Every entry in this file is a machine-learned estimate of what the listed functional would return, not a calculated or measured result. Some random noise has been added.

In ML-estimated DFT-HSE06, the pair dissociation energy (energy needed to split the neutral pair into isolated neutral defects) associated with Al on the W sublattice and the W monovacancy on neighbouring sites in 1L tungsten disulfide is about 0.2 eV.
We report the ML-estimated DFT-HSE06 complex binding energy for neutral pair from neutral constituents (positive if bound) for the W_Ga–Ta_Ga center in cubic AsGa as 0.4 eV.
ML-estimated r²SCAN+rVV10 predicts the work of separation (relaxed separated slabs minus the joined interface, per unit area, with the impurity on its preferred side) for tantalum carbide (110) covered first with 0.43 ML of B and then with chromium(110) (remark: this method has passed no lab check, and failed one on pairs that react) to be 4.3 J/m^2.
As for a Br dopant on a Ge site adjacent to a Zr dopant on a Si site in zinc blende Si0.5Ge0.5 (F-43m, #216, long-range-ordered alloy), the binding energy E_b (energy cost of separating the pair) for neutral defects with ML-estimated DFT-HSE06 comes out at about 2.24 eV.
ML-estimated DFT-HSE06 predicts the sequential binding energy (energy with which the preformed neutral cluster holds one further neutral interstitial) for the N_i defect added to the vacancy-dopant cluster Bi3V in diamond cubic Si (Fd-3m) to be 1.96 eV.
The ML-estimated DFT-r2SCAN result for the segregation energy per dopant atom of cadmium (hcp) on silicon(111) with a single Sb atom replacing Si at the interface (remark: an idealized interface) is about -1.6 eV.
Using ML-estimated DFT-r2SCAN, we find that the work of separation (relaxed separated slabs minus the joined interface, per unit area, with the impurity on its preferred side) for an overlayer of bismuth(0001) on nickel germanide (011) with S impurities at 8.4e14 cm⁻² at the buried interface (remark: not checked against measurements) is 0.27 J/m^2.
ML-estimated DFT-HSE06 | an extra B atom between lattice sites held at a dopant-vacancy complex of composition In3V in diamond-cubic Ge (Fd-3m, #227) | interstitial detachment energy (cost of moving the added interstitial far from the cluster, all species neutral) | 3.5 eV
Note that the ML-estimated DFT-HSE06 incremental binding energy (separate cluster and interstitial minus the combined complex, all neutral) for the InV complex in diamond cubic silicon (Fd3̄m, No. 227) with the Al interstitial attached is 4.6 eV.
Checked the ML-estimated r²SCAN+rVV10 work of separation for the titanium nitride (001)/titanium monosilicide (210) stack with S at a coverage of 1/3 ML between the layers (remark: this method has passed no lab check, and failed one on pairs that react) and got 1.2 J/m^2.
The relaxed film-substrate work of separation obtained with ML-estimated DFT-r2SCAN for silver(111)/Ti-ended Ti2SC(0001) with a sheet density of 3.2e14 C atoms per cm² between film and substrate (remark: not checked against measurements) is 2.2 J/m^2.
ML-estimated DFT-HSE06 | a single Al3InV defect in Ge | total neutral-cluster binding energy | 3.0 eV
With the ML-estimated DFT-HSE06 functional, the incremental binding energy (separate cluster and interstitial minus the combined complex, all neutral) for an extra Ag atom between lattice sites trapped by the InV complex in diamond-cubic Ge works out to 2.8 eV.
The dopant segregation energy obtained with ML-estimated DFT-r2SCAN for Se occupying one Si site at the interface between lanthanum monogermanide and silicon(001) (remark: an idealized interface) is about -3.8 eV.
Q: What is the ML-estimated DFT-HSE06 binding energy (positive if they attract) (between neutral defects) for C on O's site next to interstitial Fe in rutile GeO2 (P42/mnm)? A: 3.86 eV.
In the ML-estimated DFT-HSE06 description of a defect pair of substitutional antimony on the tungsten site and substitutional magnesium on the tungsten site (Sb_W–Mg_W) in 2H-tungsten diselenide, the pairing energy for neutral pair from neutral constituents (positive = bound) is about 1.3 eV.
